ML estimates for materials that may not exist:

crystal; space group; system; theory; result
Rh3NiTe4; P-43m; (211) face; ML-r²SCAN+rVV10; γ_surf 0.72 J/m²
I41/a BaAu2O4(112) on C2/m Ga2O3(100); -; -; ML-r²SCAN+rVV10 with HSE06 band edges; valence band offset E_v(BaAu2O4) − E_v(Ga2O3) 1.12 eV
Sr3Te2Se; P-3m1; 300 K; ML-r²SCAN+rVV10; lattice thermal conductivity κ_l in the absence of isotopic disorder 6.8 W/(m·K)
Ta6CGe; Cmmm; -; ML-r2SCAN; incompressibility 224 GPa
Tb3BePo3F5; P213; -; ML-r2SCAN; effective hole mass 0.98 m_e
Rb2NaSbSe2S2; R-3m; -; ML-HSE06; estimated electronic band gap 2.37 eV
Ba6Sr3Zn3Sb2As4O3; P21; 300 K; ML-r²SCAN+rVV10; lattice thermal conductivity κ_l in the absence of isotopic disorder 1.39 W/(m·K)
Y6BAs2Te3; C2/m; -; ML-r²SCAN+rVV10; formation energy per atom -1.53 eV atom⁻¹